# Learned estimates of DFT results (not simulated directly)

Al8GeO14 (space group Cmcm, No. 63) | ML-r²SCAN | effective mass of electrons: 0.47 m_e
barium vanadium tungsten oxide (Ba2V6WO15) (space group I-4c2, No. 120) | ML-r2SCAN+U | effective mass of electrons: 11.8 m_e
strontium chromium selenide (Sr2CrSe4) (space group P2_1/m, No. 11) | ML-r2SCAN+rVV10 | effective mass of electrons: 1.75 m_e
barium calcium manganese telluride (BaCaMnTe3) (space group Cmcm, No. 63) | ML-r2SCAN+rVV10 | effective mass of electrons: 0.56 m_e
Mn2CoSn4Hg2I9Br3 (space group P3m1) | ML-r2SCAN+rVV10 | effective mass of electrons: 2.31 m_e
KGe3NbO9 (space group P-6c2, No. 188) | ML-r²SCAN | effective mass of electrons: 1.71 m_e
Ba9ScAg2RuO17 (space group P-1, No. 2) | ML-r²SCAN | effective mass of electrons: 7.1 m_e
strontium calcium zinc fluoride (SrCaZn2F8) (space group I-4, No. 82) | ML-r²SCAN | effective mass of electrons: 0.57 m_e
barium ruthenium oxide (Ba2Ru2O7) (space group Ima2, No. 46) | ML-r²SCAN | effective mass of electrons: 1.90 m_e
cobalt osmium fluoride (CoOs2F12) (space group P-1, No. 2) | ML-r2SCAN+U | effective mass of electrons: 24.5 m_e
lithium magnesium orthosilicate (space group Pmn2_1, No. 31) | ML-r²SCAN | effective mass of electrons: 0.50 m_e
Li2AgAsO4 (space group R3, No. 146) | ML-r²SCAN | effective mass of electrons: 0.48 m_e